Rough figures, taken from calculations and perturbed at random

approximate DFT-HSE06 run on ordered Hf0.5Zr0.5O2 (Pc), Al_{Hf}, alloy with ordered site occupancy finished: (0/−) level relative to the valence band maximum = 1.26 eV